Estimated by a model fitted to DFT

Compound & Functional & Ideal work of separation [J m⁻²] \\
\hline
LaH$_{2}$(111) deposited on AuSn(10$\bar{1}$1) & ML-estimated r2SCAN+rVV10 & 1.8 \\
Fdd2 Y3Ge5(001) on Fm-3m TaN(100) & ML-estimated r2SCAN+rVV10 & 1.7 \\